This document contains no calculations or measurements, only machine-learned estimates of what each named method would give. Some random noise has been added.

The ML-predicted HSE06 hybrid DFT data give the binding energy (positive if they attract) (between neutral defects) for interstitial Li next to interstitial Zn in alpha-SnO (P4/nmm) as 0.6 eV.
Evaluating the pair binding energy (positive means attraction) for neutral defects for the vacancy–Ni complex (VF–NiCa) in cubic CaF2 with ML-predicted HSE06 hybrid DFT gives 0.40 eV.
Using ML-predicted HSE06 hybrid DFT, we find that the binding energy (positive if they attract) (between neutral defects) for the (Ni_Ga–Si_N) defect complex in wurtzite GaN (P6₃mc, #186) is about 2.4 eV.
The ML-predicted HSE06 hybrid DFT result for the association energy (positive = bound) for neutral defects of a Pd–Si defect pair (Pd_i–Si_N) in wurtzite GaN (P6_3mc, hexagonal) is 3.4 eV.
